# A fitted model's guesses for known or invented materials (not calculations)

Calculations on glassy Sc0.67Si0.33O1.382N0.188 with ML-DFT-r2SCAN (remark: a learned potential made the glass) yield a per-atom formation energy of -3.15 eV atom⁻¹.

With ML-DFT-r2SCAN, we obtain for melt-quenched amorphous SiO<sub>2</sub>–TiO<sub>2</sub>–Y<sub>2</sub>O<sub>3</sub> (94.9 mol% SiO<sub>2</sub>, 4 mol% TiO<sub>2</sub>, 1 mol% Y<sub>2</sub>O<sub>3</sub>) (remark: a learned potential made the glass) a per-atom formation energy of -2.94 eV atom⁻¹.

Calculations on glassy Si0.49Y0.33Ti0.18O0.976N0.573 with ML-DFT-r2SCAN (remark: a learned potential made the glass) yield a per-atom formation energy of -2.52 eV atom⁻¹.

Calculations on amorphous Si86Ta14 oxynitride with 20% N with ML-DFT-r2SCAN (remark: a learned potential made the glass) yield a per-atom formation energy of -2.45 eV atom⁻¹.

Calculations on glassy Sr0.68Si0.29Ta0.03O0.753N0.388 with ML-DFT-r2SCAN (remark: a learned potential made the glass) yield a per-atom formation energy of -2.35 eV atom⁻¹.

With ML-r²SCAN+D3, we obtain for glassy Ge27Sb27S46 (at.%) (remark: a learned potential made the glass) a per-atom formation energy of -0.13 eV atom⁻¹.

With ML-DFT-r2SCAN, we obtain for glassy Si0.62Al0.38O0.905N0.603 (remark: a learned potential made the glass) a per-atom formation energy of -2.16 eV atom⁻¹.

Calculations on glassy (GeO2)0.876(Sc2O3)0.124 with ML-DFT-r2SCAN (remark: a learned potential made the glass) yield a per-atom formation energy of -2.36 eV atom⁻¹.

Calculations on glassy Si6Sb9Se85 (at.%) with ML-r²SCAN+D3 (remark: a learned potential made the glass) yield a per-atom formation energy of -0.04 eV atom⁻¹.

With ML-DFT-r2SCAN, we obtain for glassy (Al2O3)0.408(SiO2)0.592 (remark: a learned potential made the glass) a per-atom formation energy of -3.02 eV atom⁻¹.

Calculations on glassy (Ta2O5)0.56(Ga2O3)0.44 with ML-DFT-r2SCAN (remark: a learned potential made the glass) yield a per-atom formation energy of -2.69 eV atom⁻¹.

Calculations on amorphous Si43Ge20Te33S4 with ML-r²SCAN+D3 (remark: a learned potential made the glass) yield a per-atom formation energy of 0.01 eV atom⁻¹.

Calculations on glassy Ga15Te85 (at.%) with ML-r²SCAN+D3 (remark: a learned potential made the glass) yield a per-atom formation energy of -0.02 eV atom⁻¹.

Calculations on glassy Si36S64 (at.%) with ML-r²SCAN+D3 (remark: a learned potential made the glass) yield a per-atom formation energy of -0.61 eV atom⁻¹.

Calculations on glassy (SiO2)0.947(Sc2O3)0.053 with ML-DFT-r2SCAN (remark: a learned potential made the glass) yield a per-atom formation energy of -2.97 eV atom⁻¹.

Calculations on glassy Si0.77Sc0.23O1.418N0.311 with ML-DFT-r2SCAN (remark: a learned potential made the glass) yield a per-atom formation energy of -2.68 eV atom⁻¹.